# Estimates from a network trained on simulations

glassy Se0.8Ge0.18S0.02 | ML-r2SCAN+rVV10 (remark: a learned potential made the glass) | formation energy E_f: -0.1 eV atom⁻¹
glassy In0.64Pb0.36O1.32 | ML-r2SCAN+rVV10 (remark: a learned potential made the glass) | formation energy E_f: -1.6 eV atom⁻¹
melt-quenched amorphous Co0.57Fe0.27Nb0.16 | ML-DFT-r2SCAN (remark: a learned potential made the glass) | formation energy E_f: 0.1 eV atom⁻¹
glassy C0.38N0.25Al0.24O0.13 (2.395 g/cm3) | ML-r2SCAN+rVV10 (remark: a learned potential made the glass) | formation energy E_f: -1.0 eV atom⁻¹
melt-quenched amorphous Ni0.59Ta0.32B0.09 | ML-DFT-r2SCAN (remark: a learned potential made the glass) | formation energy E_f: -0.2 eV atom⁻¹
amorphous La89Ca11 at 2.368 g/cm³ | ML-r2SCAN+rVV10 (remark: a learned potential made the glass) | formation energy E_f: 0.1 eV atom⁻¹
amorphous La30Zr29Zn28Bi13 oxide | ML-r2SCAN+rVV10 (remark: a learned potential made the glass) | formation energy E_f: -2.9 eV atom⁻¹
glassy Zn0.65W0.18Si0.11Te0.06O1.53 | ML-r2SCAN+rVV10 (remark: a learned potential made the glass) | formation energy E_f: -1.9 eV atom⁻¹
glassy silicon aluminum oxynitride (Si0.66Al0.34O1.22N0.407) | ML-r2SCAN+rVV10 (remark: a learned potential made the glass) | formation energy E_f: -2.5 eV atom⁻¹
amorphous Mo76Si13Co11 oxynitride with 17% N | ML-r2SCAN+rVV10 (remark: a learned potential made the glass) | formation energy E_f: -2.1 eV atom⁻¹
melt-quenched amorphous Co0.63B0.31Zr0.06 | ML-DFT-r2SCAN (remark: a learned potential made the glass) | formation energy E_f: -0.1 eV atom⁻¹
glassy silicon scandium oxynitride (Si0.76Sc0.24O0.481N0.933) | ML-r2SCAN+rVV10 (remark: a learned potential made the glass) | formation energy E_f: -1.9 eV atom⁻¹